Rough figures, taken from calculations and perturbed at random.

For reference, the approximate HSE06 hybrid DFT Em along [0 1 0] for Ga migration by the vacancy mechanism in ZrO2 (P21/c, monoclinic, on Zr's site, paired with a vacancy of Zr, charge -5) (remark: The guest and the vacancy have formal charges of one sign, so they may repel, and be kept together only by the definition) is 2.7 eV.
Turning to the magnesium–vacancy pair moving on the gallium sublattice in wurtzite GaN (q = -4) (remark: The guest and the vacancy have formal charges of one sign, so they may repel, and be kept together only by the definition), the approximate HSE06 hybrid DFT energy barrier for migration within the (0 0 1) plane amounts to about 2.20 eV.
The energy barrier for three-dimensional migration that approximate r2SCAN meta-GGA assigns to N_i diffusion in rhombohedral LiTaO3 (q = -3) is about 1.3 eV.
If you need the energy barrier for three-dimensional migration for Hf migration by the vacancy mechanism in In2O3 (Ia-3, bixbyite, on In's site, paired with a vacancy of In, charge -2), approximate r2SCAN meta-GGA gives 2.88 eV.
In this work, the energy barrier for migration within the (1 0 0) plane for F migration by the interstitial mechanism in HfO2 (P21/c, monoclinic, charge -1) at the approximate HSE06 hybrid DFT level is 1.54 eV.
For a system consisting of the silicon–vacancy pair moving on the hafnium sublattice in monoclinic HfO2 (q = -4), the approximate HSE06 hybrid DFT Em along [1 -1 -1] is about 5.11 eV.
Based on approximate r2SCAN meta-GGA, the energy barrier for three-dimensional migration for H migration by the interstitial mechanism in Y2O3 (Ia-3, bixbyite, charge -1) (remark: The lowest form's or the saddle's largest moves, in the smaller cell and then in HSE06, add up to over 0.8 Å, so HSE06's value is less sure) is estimated at about 1.5 eV.
The entry for Au_i diffusion in ordered ferroelectric HfZrO4 (q = +3) (remark: r2SCAN's barrier changed by +0.33 eV from the smaller supercell to the larger, so it may not be converged in the cell's size) records the approximate HSE06 hybrid DFT Em along [1 0 0] as 2.1 eV.
For Zn_i diffusion in diamond-cubic C (q = 0) (remark: At the lowest form the closed shell isn't the lowest electronic state; In r2SCAN, at the lowest form, the triplet lies only -0.04 eV from the closed shell before it relaxes, and no path was calculated in it), approximate HSE06 hybrid DFT gives the Em along [1 0 -1] as 1.5 eV.
If approximate HSE06 hybrid DFT is used for Al_i diffusion in rock-salt MgO (q = +1), the resulting energy barrier for three-dimensional migration is 1.29 eV.
The energy barrier for migration within the (0 0 1) plane for the calcium–vacancy pair moving on the aluminum sublattice in corundum Al2O3 (q = -4) (remark: 2 of the search's elastic bands or relaxations gave no result, which could hide a lower path; The guest and the vacancy have formal charges of one sign, so they may repel, and be kept together only by the definition), according to approximate HSE06 hybrid DFT, is about 2.7 eV.
Property: Em along [0 0 1]; system: Br migration by the interstitial mechanism in Si3N4 (P63/m, β-phase, charge +1); approximate r2SCAN meta-GGA value: about 0.4 eV.
In the case of Sn_i diffusion in diamond-cubic Ge (q = +2), the energy barrier for three-dimensional migration from approximate HSE06 hybrid DFT is about 1.6 eV.
The table lists the approximate HSE06 hybrid DFT energy barrier for three-dimensional migration for Cl_i diffusion in bixbyite Y2O3 (q = +1) as 1.62 eV.
For a system consisting of Fe migration by the vacancy mechanism in InP (F-43m, zinc-blende, on In's site, paired with a vacancy of In, charge -3, unpaired electrons: 5), the approximate HSE06 hybrid DFT energy barrier for three-dimensional migration is about 2.0 eV.
The approximate HSE06 hybrid DFT result for the energy barrier for three-dimensional migration of Ga migration by the interstitial mechanism in CaF2 (Fm-3m, fluorite-type, charge +1) is 1.4 eV.
Evaluating the energy barrier for three-dimensional migration for B_i diffusion in bixbyite Y2O3 (q = +3) with approximate r2SCAN meta-GGA gives 1.87 eV.
